Values estimated by a neural network for possibly hypothetical materials:

At the ML-r2SCAN + spin-orbit coupling level, C₂H₁₀Cs₄N₂OSrSe₄ (space group P1̄) shows a valence-band spin-splitting strength αv of 0.000 eV Å.
At the ML-r²SCAN level, Sc6As4Se3S24 (space group P3m1) shows a modulus of elasticity of 31 GPa.
At the ML-r2SCAN+U level, Ra₂CoF₆ (space group Cmce) shows an electron density-of-states effective mass of 26 mₑ.
At the ML-r2SCAN+rVV10 level, Fd-3m PrMg2(100) on R-3m NaErS2(10-14) shows a shortest interatomic distance across the interface of 2.6 angstrom.
According to ML-r2SCAN+rVV10, La₂YMg₂BiO₂ (space group P4/nmm) has an imaginary dielectric function ε2 (interband only) at 1 eV of 14.
According to ML-r²SCAN, YIn₃(ScO₃)₄ (space group R32) has an electron-polaron binding energy Eb of 130 meV.
According to ML-r2SCAN+rVV10 shifted to the HSE06 gap, KRbCdCl₄ (space group P2₁/m) has a predicted optical absorption onset relative to Eg of 0.08 eV.
According to ML-DD-r2SCANH, SrAlSiBN4 (space group P3121) has a bandgap difference (lowest direct − fundamental, DD-r2SCANH) of 0.14 eV.
According to ML-r²SCAN, SiCu₄Zn (space group Fdd2) has an imaginary dielectric function ε2 (interband only) at 3 eV of 12.
At the ML-r²SCAN level, La7Sc4Al2ZnTe16 (space group Pm) shows a cohesive energy of 4.4 eV atom⁻¹.
At the ML-r2SCAN+rVV10 level, Al3Sc(111) on MoC(10−10) (tungsten carbide structure) (remark: this method failed a lab check) shows a Young's contact angle of 0 °.
At the ML-r2SCAN+rVV10 level, CaZnO₂ (space group R3̄m) shows a predicted lowest direct bandgap of 3.4 eV.
According to ML-r²SCAN, Cs2Ti(IO3)6 (space group R-3) (at 300 K) has a 90% thermal conductivity accumulation frequency of 182 1/cm.
According to ML-HSE06 + spin-orbit coupling, Al0.8125Ga0.1875As0.1875Sb0.8125/In0.25Al0.75As on GaSb(001) has a predicted Eg(In₀.₂₅Al₀.₇₅As) of 1.2 eV.
At the ML-r2SCAN shifted to the HSE06 gap level, ThRhH₆ (space group R3̄m) shows a refractive index at 589 nm (E ⊥ c) of 3.2.
At the ML-r²SCAN level, LaPd₂Ga₂ (space group P2₁/m) shows a mass per unit volume of 8.2 g/cm^3.